Predictions of a model fitted to DFT for known or invented materials (not first-principles results):

With ML-HSE06 with spin–orbit coupling, we obtain for In0.75Al0.25As0.625P0.375/In0.9375Ga0.0625P on ZnTe(001) (remark: this method failed a lab check) a conduction band offset (In0.9375Ga0.0625P relative to In0.75Al0.25As0.625P0.375) of -0.02 eV. With ML-HSE06 with spin–orbit coupling, we obtain for the interface of Zn0.75Cd0.1875Mg0.0625S0.125Se0.875 with In0.3125Al0.4375Ga0.25As grown on GaAs(001) (remark: this method failed a lab check) a conduction band offset (In0.3125Al0.4375Ga0.25As relative to Zn0.75Cd0.1875Mg0.0625S0.125Se0.875) of 0.22 eV. With ML-HSE06 with spin–orbit coupling, we obtain for the interface of CdSSe (18.75% Se) with MgSTe (56.25% Te) grown on GaSb(001) (remark: this method failed a lab check) a conduction band offset (MgS0.4375Te0.5625 relative to CdS0.8125Se0.1875) of 1.46 eV. With ML-HSE06 with spin–orbit coupling, we obtain for the interface of In0.0625Al0.6875Ga0.25N with AlGaN (12.5% Al) grown on Al0.1875Ga0.8125N(0001) (remark: this method failed a lab check) a conduction band offset (Al0.125Ga0.875N relative to In0.0625Al0.6875Ga0.25N) of -0.46 eV.